{"formula": "V", "sg": "Im-3m", "case": "dilute Mg solute", "xc": "ML-r²SCAN", "ΔH_sol (elemental solute reference) [eV]": 1.38}